Approximate values from a learned model for known or invented materials.

[ML-r2SCAN with hybrid band edges] InGaAs2 covered by a-Al0.9Lu0.1O1.5 (remark: a learned potential made the glass; this method failed a lab check): CBO (Al0.9Lu0.1O1.5 relative to InGaAs2) = 3.02 eV
[ML-r2SCAN with hybrid band edges] 1L-MoTe2 covered by a-Ca0.9Er0.1O1.05 (remark: a learned potential made the glass; this method failed a lab check; 4f levels left out): CBO (Ca0.9Er0.1O1.05 relative to MoTe2) = 2.63 eV
[ML-r2SCAN with hybrid band edges, after melting in r2SCAN] amorphous Lu0.6Si0.4O1.7 on monolayer WS2 (remark: this method failed a lab check): CBO (Lu0.6Si0.4O1.7 relative to WS2) = 2.52 eV
[ML-r2SCAN with hybrid band edges] SiGe covered by a-La0.9Hf0.1S1.55 (remark: a learned potential made the glass; this method failed a lab check): CBO (La0.9Hf0.1S1.55 relative to SiGe) = 1.52 eV
[ML-r2SCAN with hybrid band edges] amorphous Y2Zr2O7 on GaAs (remark: a learned potential made the glass; this method failed a lab check): CBO (Y2Zr2O7 relative to GaAs) = 1.76 eV
[ML-r2SCAN with hybrid band edges] Ga2AsP covered by a-La0.7Sc0.3O1.5 (remark: a learned potential made the glass; this method failed a lab check): CBO (La0.7Sc0.3O1.5 relative to Ga2AsP) = 1.57 eV
[ML-r2SCAN with hybrid band edges] InAlAs2 covered by a-Al0.8Si0.2O0.64N0.64 (remark: a learned potential made the glass; this method failed a lab check): CBO (Al0.8Si0.2O0.64N0.64 relative to InAlAs2) = 1.64 eV
[ML-r2SCAN with hybrid band edges] amorphous Si0.7Sc0.3N1.23 on GaN (remark: a learned potential made the glass; this method failed a lab check): CBO (Si0.7Sc0.3N1.23 relative to GaN) = 1.41 eV
[ML-r2SCAN with hybrid band edges] 1L-MoS2 covered by a-La0.7Ba0.3O1.16N0.13 (remark: a learned potential made the glass; this method failed a lab check): CBO (La0.7Ba0.3O1.16N0.13 relative to MoS2) = 2.63 eV
[ML-r2SCAN with hybrid band edges] InP covered by a-Ta2O5 (remark: a learned potential made the glass; this method failed a lab check): CBO (Ta2O5 relative to InP) = 1.84 eV
[ML-r2SCAN with hybrid band edges] GaN covered by a-Ba0.6Hf0.4O1.4 (remark: a learned potential made the glass; this method failed a lab check): CBO (Ba0.6Hf0.4O1.4 relative to GaN) = 1.60 eV
[ML-r2SCAN with hybrid band edges] InP covered by a-TbO0.91N0.39 (remark: a learned potential made the glass; this method failed a lab check; 4f levels left out): CBO (Tb1O0.91N0.39 relative to InP) = 1.59 eV
[ML-r2SCAN with hybrid band edges] GaN covered by a-Ta0.5Tb0.5O1.71N0.19 (remark: a learned potential made the glass; this method failed a lab check; 4f levels left out): CBO (Ta0.5Tb0.5O1.71N0.19 relative to GaN) = 1.38 eV
[ML-r2SCAN with hybrid band edges] 1L-WSe2 covered by a-La0.8Zr0.2O1.6 (remark: a learned potential made the glass; this method failed a lab check): CBO (La0.8Zr0.2O1.6 relative to WSe2) = 2.98 eV
[ML-r2SCAN with hybrid band edges] Ge covered by a-Ge0.6Ba0.4O1.6 (remark: a learned potential made the glass; this method failed a lab check): CBO (Ge0.6Ba0.4O1.6 relative to Ge) = 1.80 eV
[ML-r2SCAN with hybrid band edges] 1L-WSe2 covered by a-Zr0.9Y0.1O1.95 (remark: a learned potential made the glass; this method failed a lab check): CBO (Zr0.9Y0.1O1.95 relative to WSe2) = 1.23 eV
[ML-r2SCAN with hybrid band edges] GaSb covered by a-Ba2La2O5 (remark: a learned potential made the glass; this method failed a lab check): CBO (Ba2La2O5 relative to GaSb) = 1.71 eV
[ML-r2SCAN with hybrid band edges] GaN covered by a-Ti0.6La0.4O1.54N0.17 (remark: a learned potential made the glass; this method failed a lab check): CBO (Ti0.6La0.4O1.54N0.17 relative to GaN) = 1.00 eV
[ML-r2SCAN with hybrid band edges] Ga2AsP covered by a-Ca0.6Zr0.4O1.4 (remark: a learned potential made the glass; this method failed a lab check): CBO (Ca0.6Zr0.4O1.4 relative to Ga2AsP) = 1.41 eV
[ML-r2SCAN with hybrid band edges] GaN covered by a-In0.9Sn0.1O1.13N0.28 (remark: a learned potential made the glass; this method failed a lab check): CBO (In0.9Sn0.1O1.13N0.28 relative to GaN) = -1.52 eV
[ML-r2SCAN with hybrid band edges] GaP covered by a-Hf0.9Sc0.1O1.95 (remark: a learned potential made the glass; this method failed a lab check): CBO (Hf0.9Sc0.1O1.95 relative to GaP) = 1.52 eV
[ML-r2SCAN with hybrid band edges] 1L-WS2 covered by a-Al2Ca2O5 (remark: a learned potential made the glass; this method failed a lab check): CBO (Al2Ca2O5 relative to WS2) = 2.97 eV
[ML-r2SCAN with hybrid band edges] 1L-MoTe2 covered by a-Y0.7B0.3O1.5 (remark: a learned potential made the glass; this method failed a lab check): CBO (Y0.7B0.3O1.5 relative to MoTe2) = 2.86 eV
[ML-r2SCAN with hybrid band edges] Ga2AsSb covered by a-Hf0.6Si0.4O2 (remark: a learned potential made the glass; this method failed a lab check): CBO (Hf0.6Si0.4O2 relative to Ga2AsSb) = 3.09 eV
[ML-r2SCAN with hybrid band edges] 4H-SiC covered by a-Tm0.7Al0.3O1.29N0.14 (remark: a learned potential made the glass; this method failed a lab check; 4f levels left out): CBO (Tm0.7Al0.3O1.29N0.14 relative to 4H-SiC) = 0.39 eV
[ML-r2SCAN with hybrid band edges] amorphous Hf0.8Si0.2O2 on 4H-SiC (remark: a learned potential made the glass; this method failed a lab check): CBO (Hf0.8Si0.2O2 relative to 4H-SiC) = 1.24 eV
[ML-r2SCAN with hybrid band edges] SiGe covered by a-BeSiO3 (remark: a learned potential made the glass; this method failed a lab check): CBO (BeSiO3 relative to SiGe) = 3.47 eV
[ML-r2SCAN with hybrid band edges] amorphous Zr0.9Hf0.1O2 on Si (remark: a learned potential made the glass; this method failed a lab check): CBO (Zr0.9Hf0.1O2 relative to Si) = 1.11 eV
[ML-r2SCAN with hybrid band edges] 1L-MoSe2 covered by a-SiO0.8N0.8 (remark: a learned potential made the glass; this method failed a lab check): CBO (Si1O0.8N0.8 relative to MoSe2) = 2.07 eV
[ML-r2SCAN with hybrid band edges] GaAs covered by a-Zr0.6Si0.4O2 (remark: a learned potential made the glass; this method failed a lab check): CBO (Zr0.6Si0.4O2 relative to GaAs) = 2.20 eV
[ML-r2SCAN with hybrid band edges] amorphous Mg2Ga2O5 on InP (remark: a learned potential made the glass; this method failed a lab check): CBO (Mg2Ga2O5 relative to InP) = 1.22 eV
[ML-r2SCAN with hybrid band edges] 4H-SiC covered by a-Nb0.6Hf0.4O2.3 (remark: a learned potential made the glass; this method failed a lab check): CBO (Nb0.6Hf0.4O2.3 relative to 4H-SiC) = -0.05 eV